Estimated by a model fitted to DFT

zinc-blende SiGe, Ni at an interstitial site directly beside an interstitial H atom, an ordered alloy by ML-predicted HSE06 (remark: shallow levels aren't counted) -> thermodynamic charge transition level (0/-1) from the valence band 0.47 eV
monoclinic HfO2, Li interstitial adjacent to the Ag_Hf substitutional defect by ML-HSE06 (remark: shallow levels aren't counted) -> ε(-1/-2) referenced to the valence band edge 1.69 eV
Hf0.5Zr0.5O2 in hafnia's polar orthorhombic form, with Hf and Zr in alternate (001) planes, P-on-O substitution with a single La atom replacing Zr as its nearest neighbour by ML-estimated HSE06 (remark: shallow levels aren't counted) -> +6/+4 level, VBM-referenced 1.57 eV
monoclinic ZrO2 [P21/c], vacancy of O next to a vacancy of Zr by surrogate HSE06 (remark: shallow levels aren't counted) -> (+2/+1) level measured from the valence band maximum 1.17 eV
hexagonal La2O3 [P-3m1], Al on La's site next to Na on La's site by estimated HSE06 (remark: shallow levels aren't counted) -> 0/-2 level relative to the VBM 1.28 eV
diamond cubic Si [Fd-3m], nearest-neighbour configuration of Al on the Si sublattice and substitutional Ga on the Si site by estimated HSE06 (remark: shallow levels aren't counted) -> position of the 0/-1 level above the VBM 0.41 eV
fluorite CaF2, Ba_Ca-Ba_Ca complex by estimated HSE06 (remark: shallow levels aren't counted) -> transition level for +1/0 relative to the VBM 1.02 eV
cubic Y2O3 [Ia-3], nearest-neighbor pair of Te replacing an O atom and a Ca atom occupying an Y site by ML-predicted HSE06 (remark: shallow levels aren't counted) -> transition level above valence band (+1/-1) 2.11 eV
wurtzite ZnO [P63mc], C substituting for O paired with Te in place of one O atom by surrogate HSE06 (remark: shallow levels aren't counted) -> ε(+1/0) − E_V 1.17 eV
bulk 2H-MoS2, F_S-Li_i pair by ML-estimated HSE06 (remark: shallow levels aren't counted) -> thermodynamic +2/+1 level above the valence band 0.15 eV
bulk 2H-WS2, Nb on W's site next to Zr on W's site by ML-HSE06 (remark: shallow levels aren't counted) -> energy of the -1/-2 transition above the valence band top 0.67 eV
α-Al2O3, one Ti atom in place of a host Al atom and a single As atom replacing Al side by side by estimated HSE06 (remark: shallow levels aren't counted) -> thermodynamic 0/-2 level above the valence band 5.88 eV
HfSiO4 [I41/amd], Ta occupying one Si site and Sc at a site normally held by Hf side by side by estimated HSE06 (remark: shallow levels aren't counted) -> energy of the +1/0 transition above the valence band top 0.17 eV
zinc-blende BAs, Hf_B-O_As complex by ML-predicted HSE06 (remark: shallow levels aren't counted) -> position of the +2/+1 level above the VBM 0.02 eV
α-BeO, V_Be-C_i pair by surrogate HSE06 (remark: shallow levels aren't counted) -> transition level above valence band (0/-1) 5.02 eV
low quartz (SiO2), Ag on Si's site next to S on O's site by ML-HSE06 (remark: shallow levels aren't counted) -> thermodynamic +3/+2 level above the valence band 0.64 eV
rutile SnO2, nearest-neighbor pair of S in place of one O atom and Ga substituting for Sn by estimated HSE06 (remark: shallow levels aren't counted) -> ε(+5/+3) − E_V 0.96 eV
C [Fd-3m], K on C's site next to interstitial Be by ML-predicted HSE06 (remark: shallow levels aren't counted) -> transition level above valence band (+2/+1) 0.22 eV
2H-WSe2 [P63/mmc], nearest-neighbor pair of Ti on the W site and Si substituting for Se by ML-estimated HSE06 (remark: shallow levels aren't counted) -> energy of the 0/-1 transition above the valence band top 0.38 eV
beta-Si3N4, Ta at a Si site beside Be substituting for Si by estimated HSE06 (remark: shallow levels aren't counted) -> transition level above valence band (0/-1) 0.81 eV
zinc-blende GaAs, complex of Cu on the Ga site and a Mn atom at an interstitial site by ML-predicted HSE06 (remark: shallow levels aren't counted) -> transition level above valence band (+1/0) 0.24 eV
wurtzite AlN [P63mc], Fe_Al-Te_N complex by estimated HSE06 (remark: shallow levels aren't counted) -> (0/-1) level measured from the valence band maximum 5.41 eV
zinc-blende ZnS [F-43m], La-on-Zn substitution next to Zr substituting for Zn by ML-HSE06 (remark: shallow levels aren't counted) -> (+3/+1) level measured from the valence band maximum 1.86 eV
4H-SiC, Zn substituting for C next to interstitial Ni by surrogate HSE06 (remark: shallow levels aren't counted) -> thermodynamic +1/0 level above the valence band 0.81 eV